Surrogate-model predictions.

ML-r2SCAN+U gives RbGaW2O8 in I-42d a mean electron effective mass of 3.0 m_e.